Properties predicted by machine learning for real and hypothetical materials (not calculations)

Calculations on the point defect V(N)⁰ in La3N2 (R-3c, #167) with ML-r2SCAN yield a net moment change per monovacancy (ΔM_vac) of -0.003 Bohr magnetons.
Calculations on the point defect V(O)⁰ in Co2In4O9 (P2_1/c, #14) with ML-HSE06 yield a net moment change per monovacancy (ΔM_vac) of -0.002 Bohr magnetons.
Calculations on the point defect V(Bi)⁰ in Ta3BiF20 (C2, #5) with ML-r²SCAN+rVV10 yield a net moment change per monovacancy (ΔM_vac) of 0.928 Bohr magnetons.
Calculations on the point defect V(S)⁰ in Ru4Ag4S13 (P2/c, #13) with ML-r2SCAN yield a net moment change per monovacancy (ΔM_vac) of 0.001 Bohr magnetons.
With ML-r2SCAN, we obtain for the point defect V(O)⁰ in KSi2O4 (Pmmn, #59) a net moment change per monovacancy (ΔM_vac) of 0.009 Bohr magnetons.
Calculations on a neutral Ni vacancy in NiPO4 (I41md) with ML-r2SCAN yield a net moment change per monovacancy (ΔM_vac) of -2.978 Bohr magnetons.
Calculations on the point defect V(N)⁰ in MoReN2 (P6_3/mmc, #194) with ML-r2SCAN yield a net moment change per monovacancy (ΔM_vac) of 0.003 Bohr magnetons.
With ML-r²SCAN+rVV10, we obtain for the point defect V(Se)⁰ in orthorhombic MnCu2GeSe4 a net moment change per monovacancy (ΔM_vac) of 0.001 Bohr magnetons.
Calculations on the point defect V(N)⁰ in Na2MnN3 (Immm, #71) with ML-r2SCAN yield a net moment change per monovacancy (ΔM_vac) of 0.955 Bohr magnetons.
Calculations on the point defect V(N)⁰ in Hf3ScN2 (P6_3/mmc, #194) with ML-r2SCAN yield a net moment change per monovacancy (ΔM_vac) of 0.001 Bohr magnetons.
Calculations on a neutral Te vacancy in Sc6BiAs2Te3 (C2/m) with ML-r²SCAN+rVV10 yield a net moment change per monovacancy (ΔM_vac) of 0.004 Bohr magnetons.
With ML-r2SCAN, we obtain for the point defect V(Te)⁰ in Al2GeTe (I-42d, #122) a net moment change per monovacancy (ΔM_vac) of 0.002 Bohr magnetons.
With ML-r2SCAN, we obtain for the point defect V(Pt)⁰ in SnPbPt6 (Fm-3m, #225) a net moment change per monovacancy (ΔM_vac) of 0.001 Bohr magnetons.
Calculations on the point defect V(O)⁰ in ScY3O6 (P1, #1) with ML-r2SCAN yield a net moment change per monovacancy (ΔM_vac) of -0.001 Bohr magnetons.
With ML-r2SCAN, we obtain for the point defect V(O)⁰ in CuDy2B8O16 (P2_1/c, #14) (remark: 4f moments left out) a net moment change per monovacancy (ΔM_vac) of 0.016 Bohr magnetons.
Calculations on the point defect V(O)⁰ in TcLa2LiO6 (P2_1/c, #14) with ML-r²SCAN+rVV10 yield a net moment change per monovacancy (ΔM_vac) of 1.867 Bohr magnetons.